{"formula": "K3Au3Tl2", "sg": "Cmcm", "xc": "ML-DFT-r2SCAN", "plasma frequency [eV]": 2.30}
{"formula": "amorphous SiO2/HfO2 with a mixed-oxide dipole layer (75% Th, 25% Sc)", "xc": "ML-DFT-r2SCAN", "remark": "a learned potential made the glass; this method failed a lab check; the HfO2 is largely crystalline", "threshold shift [V]": -0.336}
{"formula": "BAs(110) [F-43m]/MgAl2O4(100) [Fd-3m] heterojunction", "xc": "ML-r2SCAN+rVV10 with HSE06 band edges", "valence offset (film less substrate) [eV]": 4.46}
{"formula": "NiIn2O5", "sg": "Pnma", "case": "(100) surface", "xc": "ML-RPBE", "adsorption energy of H by RPBE [eV]": -1.99}
{"formula": "CaTe3Tl4", "sg": "P-1", "xc": "ML-r2SCAN+rVV10", "predicted band gap [eV]": 0.88}
{"formula": "C14H9Cl2NO", "sg": "P21", "case": "temp. 300 K", "xc": "ML-DFT-r2SCAN", "isotopically pure lattice thermal conductivity [W/(m K)]": 1.39}
{"formula": "AlLu", "sg": "R-3m", "case": "V_Lu^{×} defect, Lu-rich", "xc": "ML-DFT-r2SCAN", "formation energy [eV]": 2.08}
{"formula": "amorphous SiO2/HfO2 with a mixed-oxide dipole layer (75% Be, 25% Bi)", "xc": "ML-DFT-r2SCAN", "remark": "a learned potential made the glass; this method failed a lab check; the HfO2 is largely crystalline", "threshold shift [V]": -0.178}
{"formula": "NaHS4", "sg": "P-1", "case": "(101) surface, from the bulk band edges", "xc": "ML-DFT-HSE06", "ionization potential [eV]": 5.76}
{"formula": "Zr3La in contact with amorphous Al2O3", "xc": "ML-DFT-r2SCAN", "remark": "a learned potential made the glass", "unrelaxed work of separation [J/m²]": 2.90}
{"formula": "crystalline LuZrN2 in contact with amorphous HfO2", "xc": "ML-DFT-r2SCAN", "remark": "a learned potential made the glass", "unrelaxed work of separation [J/m²]": 2.38}
{"formula": "(100) AgBiBr6Fr2 surface", "sg": "Fm-3m", "xc": "ML-r2SCAN+rVV10", "surface energy [J/m2]": 0.27}
{"formula": "AgGe2InSe6", "sg": "Cc", "xc": "ML-HSEsol", "static dielectric constant": 9.4}
{"formula": "crystalline Nb3HfN4 on amorphous HfSiO4", "xc": "ML-DFT-r2SCAN", "remark": "a learned potential made the glass", "unrelaxed work of separation [J/m²]": 0.78}
{"formula": "(021) BrF10I4O3Rb surface", "sg": "Pbca", "xc": "ML-r2SCAN+rVV10", "surface energy [J/m2]": 0.22}
{"formula": "amorphous Si27.5Li6.7Y3O62.8", "xc": "ML-r2SCAN with HSE06's shift", "remark": "a learned potential made the glass; this method failed a lab check", "predicted Tauc gap [eV]": 6.80}
{"formula": "CdRh in contact with amorphous HfO2", "xc": "ML-DFT-r2SCAN", "remark": "a learned potential made the glass; this method failed a lab check", "effective work function [eV]": 4.01}
{"formula": "Ga2O3 (gallia)", "sg": "C2/m", "case": "Cl_O defect", "xc": "ML-DD-RSH-CAM", "remark": "further charges may be stable", "transition level above valence band (+1/0) [eV]": 5.59}
{"formula": "amorphous FeSiB (atomic ratio Fe:Si:B = 75:8:17)", "xc": "ML-DFT-r2SCAN", "remark": "a learned potential made the glass", "formation energy [eV/atom]": -0.01}
{"formula": "BaNi2O7Si2", "sg": "Pmn21", "xc": "ML-DFT-r2SCAN", "electronic permittivity by r2SCAN": 3.26}
{"formula": "Au2Ba", "sg": "Fd-3m", "case": "(310) surface", "xc": "ML-DFT-r2SCAN", "work function [eV]": 2.54}
{"formula": "CoSi2(110)–1L-BiOBr interface", "xc": "ML-r2SCAN+rVV10 with HSE06 band edges", "remark": "this method failed a lab check", "electron barrier [eV]": -0.16}
{"formula": "Ir3LaP", "sg": "I4mm", "xc": "ML-DFT-r2SCAN", "plasma energy in r2SCAN [eV]": 3.51}
{"formula": "AlSb0.0625As0.9375/Al0.5Ga0.5As0.8125Sb0.1875 heterojunction grown on GaAs(001)", "xc": "ML-HSE06 with spin–orbit coupling", "remark": "this method failed a lab check", "hole barrier from the first layer into the second [eV]": -0.47}